Machine-learning estimates, not calculations

ML-estimated HSE06 predicts that Mg replacing a Hf atom paired with interstitial Ni in monoclinic HfO2 has a binding energy (positive if they attract) (Mg_Hf(-2) + Ni_i(+2) → Mg_Hf–Ni_i(0)) of 1.94 eV.